Neither calculated nor measured, every value below is a machine-learned model's estimate of what the named method would find. Some random noise has been added.

Using estimated r2SCAN, we find that the bulk-to-interface transfer energy (dopant energy at the best interface site minus that in the semiconductor) for Zn substituting for Si at the Si(001) face beneath a layer of Y2C (remark: an idealized interface) is -1.9 eV.
For a system consisting of the H interstitial placed at the Mo3Si-on-Ge(001) interface (remark: an idealized interface), the estimated r2SCAN segregation energy per atom (most stable interface position minus a position inside the semiconductor) is -1.34 eV.
The estimated r2SCAN+rVV10 data give the film-substrate work of separation (including relaxation, with the impurity remaining on the surface where it is more stable) for a layer of Zn(0001) on a substrate of C-ended tungsten carbide-type WC(0001) with O at a dose of 9.8e14 cm^-2 sandwiched between them (remark: this method has passed no lab check, and failed one on pairs that react) as 1.62 J/m2.
Within estimated r2SCAN+rVV10, the relaxed film-substrate work of separation for rock salt-type LiF(110) covered first with 7.2 C atoms per square nanometre and then with Cu(111) (remark: this method failed a lab check: a work of adhesion's change between two substrates) comes to 0.40 J/m².
In this work, the neutral-pair binding energy for an extra Pt atom between lattice sites and Sc at an interstitial site in adjacent positions in the θ-Al2O3 lattice at the estimated HSE06 level is 1.2 eV.
In estimated r2SCAN, the relaxed work of separation associated with the Sn(100)/β-gallia-type Al2O3(100) interface with 8.2 atoms of Ti per square nanometre (remark: not checked against measurements) is 0.24 J/m².
With the estimated HSE06 functional, the binding energy (energy released when two neutral defects form a neutral pair) for the 1NN complex of a single Zn interstitial with La at a site normally held by Ge in Ge works out to 2.42 eV.
At the estimated HSE06 level, the neutral-pair binding energy for one Fe atom in an interstitial position with the Ta interstitial as its nearest neighbour in polar orthorhombic HfO2 is about 0.5 eV.
